Learned estimates of DFT results (not calculations).

Q: What does ML-r2SCAN+rVV10 give for monoclinic RbUOBr4 [C2/m]?
A: The distance to the next conduction band of its spin is 0.0 eV.

Q: What does ML-r2SCAN+rVV10 give for triclinic C15H12N6O3Ca [P1]?
A: The hole density of states mass is 10 m_e.